Surrogate-model predictions

{"formula": "orthorhombic YF3 (101)/monoclinic YNbO4 (010)", "xc": "ML-predicted r2SCAN+rVV10", "work of separation (WoS) [J m-2]": 0.9}
{"formula": "TiSi2 (010) [Cmcm]/orthorhombic ZnSb (100)", "xc": "ML-predicted r2SCAN+rVV10", "remark": "this method failed a lab check: work of separation", "work of separation (WoS) [J m-2]": 1.6}
{"formula": "CsCl-type TbZn (111)/hexagonal Zn (0001)", "xc": "ML-predicted r2SCAN+rVV10", "work of separation (WoS) [J m-2]": 2.1}
{"formula": "D03 Fe3Al (100)/cubic LaNi2 (100)", "xc": "ML-predicted r2SCAN+rVV10", "work of separation (WoS) [J m-2]": 3.2}
{"formula": "monoclinic Ni3Sn4 (100)/fcc Co (100)", "xc": "ML-predicted r2SCAN+rVV10", "work of separation (WoS) [J m-2]": 3.2}
{"formula": "C40 NbGe2 (10-10)/B20 PdGa (110)", "xc": "ML-predicted r2SCAN+rVV10", "work of separation (WoS) [J m-2]": 3.2}
{"formula": "β-Mo2N (001)/monoclinic BiSe2 (100)", "xc": "ML-predicted r2SCAN+rVV10", "remark": "this method failed a lab check: work of separation", "work of separation (WoS) [J m-2]": 2.6}
{"formula": "rhombohedral Bi (0001)/rhombohedral KYS2 (0001)", "xc": "ML-predicted r2SCAN+rVV10", "remark": "this method failed a lab check: work of separation", "work of separation (WoS) [J m-2]": 0.2}
{"formula": "Fm-3m MgO(100) on Fm-3m RbI(100)", "xc": "ML-predicted r2SCAN+rVV10", "work of separation (WoS) [J m-2]": 0.3}
{"formula": "Pm-3m NdHg(110) on Pm-3m SrTiO3(110)", "xc": "ML-predicted r2SCAN+rVV10", "remark": "this method failed a lab check: work of separation", "work of separation (WoS) [J m-2]": 2}
{"formula": "rhombohedral Bi (0001)/oP10-CrB4 (101)", "xc": "ML-predicted r2SCAN+rVV10", "work of separation (WoS) [J m-2]": 1.1}
{"formula": "Fm-3m TiN(100) on Pm-3m SrMg(111)", "xc": "ML-predicted r2SCAN+rVV10", "work of separation (WoS) [J m-2]": 1.3}